Surrogate-model predictions (not calculations)

[ML-r2SCAN+rVV10] Na3TlO2 [P42/mcm]: electron effective mass m* = 0.62 m_0
[ML-r2SCAN+rVV10] CsKZn2Sb2 [P-3m1]: electron effective mass m* = 0.250 m_0
[ML-r2SCAN+rVV10] K5BaUTe9 [I4/m]: electron effective mass m* = 2.9 m_0
[ML-r2SCAN+rVV10] C20H16N6O8S2 [P-1]: electron effective mass m* = 6.3 m_0
[ML-r2SCAN+rVV10] C6H7AuN4 [P-1]: electron effective mass m* = 1.74 m_0
[ML-r2SCAN+U+rVV10] Rb2CuHgBr6 [P21/c]: electron effective mass m* = 4.0 m_0
[ML-r2SCAN+rVV10] C12H20Si2 [C2221]: electron effective mass m* = 2.58 m_0
[ML-r2SCAN+rVV10] K10Pu3Sn2Br20F10 [C2/m]: electron effective mass m* = 27.0 m_0
[ML-r2SCAN+rVV10] Fr2PtI2Br4 [Immm]: electron effective mass m* = 0.47 m_0
[ML-r2SCAN+rVV10] RaSrCd2Ge2S8 [Ama2]: electron effective mass m* = 0.45 m_0
[ML-r2SCAN+U] RbBa2Cr2F11 [I4/mmm]: electron effective mass m* = 5.2 m_0
[ML-r2SCAN+rVV10] K2CeTiSnSe3S3 [C2/m]: electron effective mass m* = 11.5 m_0
[ML-HSE06 with spin-orbit coupling where it matters, over all directions] NaBiTe2 [I41/amd], carriers: both: electron effective mass m* = 0.124 m_0
[ML-DFT-r2SCAN] Cs4RbAcB16H28 [P21]: electron effective mass m* = 1.34 m_0
[ML-r2SCAN+rVV10] alpha-triniobium octabromide: electron effective mass m* = 5.8 m_0
[ML-r2SCAN+rVV10] CuH10C9N9O3 [P-1]: electron effective mass m* = 15.2 m_0
[ML-r2SCAN+rVV10] Mg2CrAgGeSe2S3 [P-1]: electron effective mass m* = 1.35 m_0
[ML-r2SCAN+rVV10] Cs2SrYbBr6 [C2/m]: electron effective mass m* = 0.39 m_0
[ML-r2SCAN+rVV10] Sn10H6OTe2 [P212121]: electron effective mass m* = 0.53 m_0
[ML-r2SCAN+rVV10] CsKAl2F8 [R-3]: electron effective mass m* = 0.54 m_0
[ML-DFT-r2SCAN] HgCdSeS [I212121]: electron effective mass m* = 0.066 m_0
[ML-DFT-r2SCAN] Ra2ScBiO6 [Fm-3m]: electron effective mass m* = 0.44 m_0
[ML-r2SCAN+rVV10] C4H12N2O13Sr2 [P-1]: electron effective mass m* = 16.8 m_0
[ML-DFT-r2SCAN] BaPd3F9 [C2221]: electron effective mass m* = 10.7 m_0
[ML-r2SCAN+U] PbNiMnO4 [P4122]: electron effective mass m* = 1.06 m_0
[ML-r2SCAN+rVV10] Rb2LiAcCl6 [Fm-3m]: electron effective mass m* = 0.53 m_0
[ML-r2SCAN+rVV10] Rb2Mg3SnAs4 [Cc]: electron effective mass m* = 0.178 m_0
[ML-DFT-r2SCAN] TlBi8Ga14IrO36 [P321]: electron effective mass m* = 1.75 m_0
[ML-r2SCAN+rVV10] LaSbO2Cl2 [P21/c]: electron effective mass m* = 1.57 m_0
[ML-r2SCAN+rVV10] AgNpBr6 [C2/m]: electron effective mass m* = 3.7 m_0
[ML-DFT-r2SCAN] Cs4LiMn2CrH6I6 [Cm]: electron effective mass m* = 7.0 m_0
[ML-r2SCAN+rVV10] CaIn2Se4 [Cmcm]: electron effective mass m* = 0.214 m_0